Predictions of a model fitted to DFT for materials that may not exist:

formula; symmetry; functional; result
ZrKON; Pca21, #29; ML-DFT-r2SCAN; largest longitudinal piezoelectric stress constant 0.83 C m⁻²
CdBeRbCsAs2; P21, #4; ML-r2SCAN+rVV10; theoretical density 4.57 g/cm^3
Rb2Cs2Ge3Se7O3; Cm, #8; ML-r2SCAN+rVV10; V/N 30.1 Å³/atom
SnCu4La2Ge3; P-4m2, #115; ML-DFT-r2SCAN; absorption cross section per unit volume of a small sphere in water from 700 to 1350 nm 7.34 μm²/μm³
Ba3Sb2S; Pbam, #55; ML-r2SCAN+rVV10 and r2SCAN; electron polaron binding energy Ep 25 meV
C11H14N2OS; P-1, #2; ML-r2SCAN + SOC; valence-band spin splitting 0.00 meV
HfZn6Ba6S14; I4/mcm, #140; ML-r2SCAN shifted to the HSE06 gap; ordinary refractive index at 589 nm 2.39
Ge3TeS5; C2/m, #12; ML-DFT-HSE06; estimated minimum direct band gap 2.14 eV